compound, space group, case, method, remark, result
amorphous N38H32Si30 at 2.262 g/cm³, -, -, ML-r2SCAN+rVV10, a learned potential made the glass, energy of formation -0.71 eV atom⁻¹
Zn₃LiKO₄, Cm, -, ML-HSE, -, predicted band-gap energy 3.23 eV
monolayer GeSe on ZrSiTe, -, -, ML-r2SCAN+rVV10, -, Wad (unrelaxed) 0.33 J m-2
HfNiF₆, P1̄, -, ML-r2SCAN+U, -, incompressibility 17.4 GPa
BeRbCsCl₄, P1̄, -, ML-HSE, -, predicted band-gap energy 6.83 eV
Cu₃V₂Mg₂O₁₀, Cmcm, -, ML-HSE, -, predicted band-gap energy 3.40 eV
NaY4NpZn2AgS11, P21/m, -, ML-r2SCAN+rVV10, -, predicted band-gap energy 1.04 eV
C(H2PO4)(PO4), P21/c, -, ML-r2SCAN+rVV10, -, electron effective mass 2.01 m0
ZnSiAsP, I212121, Nb on Si's site, ML-HSE, further charges may be stable, acceptor ionization energy (0/-) 1.36 eV
Ta₆Co₂Ba₃O₂₁, C2/c, -, ML-HSE, -, predicted band-gap energy 3.39 eV
Cmc21 Si2N2O(010) on Pm-3m MgPd(110), -, -, ML-r2SCAN+rVV10, this method failed a lab check, separation work 2.28 J m-2
Ga₄Y₂O₉, P4̄2m, -, ML-r²SCAN, -, high-frequency relative permittivity 3.71